Properties predicted by machine learning for possibly hypothetical materials (not calculations)

a-SiO2/a-HfO2 heterostructure with a ternary oxide interlayer of 75 cation% B and 25 cation% Ho | ML-DFT (r2SCAN) (remark: a learned potential made the glass; this method failed a lab check; the HfO2 is largely crystalline) | threshold-voltage change (ΔVTH): -0.215 V
a-SiO2/a-HfO2 interface with Ti–Gd oxide interlayer (cation ratio 50:50, total cation dose 10.9×10¹⁴ cm⁻²) | ML-DFT (r2SCAN) (remark: a learned potential made the glass; this method failed a lab check; the HfO2 is largely crystalline) | threshold-voltage change (ΔVTH): -0.217 V
amorphous SiO2/HfO2 with an oxide layer of 75% W and 25% Dy | ML-DFT (r2SCAN) (remark: a learned potential made the glass; this method failed a lab check; the HfO2 is largely crystalline) | threshold-voltage change (ΔVTH): -0.201 V
a-SiO2/a-HfO2 heterostructure with a ternary oxide interlayer of 50 cation% B and 50 cation% Sc | ML-DFT (r2SCAN) (remark: a learned potential made the glass; this method failed a lab check; the HfO2 is largely crystalline) | threshold-voltage change (ΔVTH): -0.173 V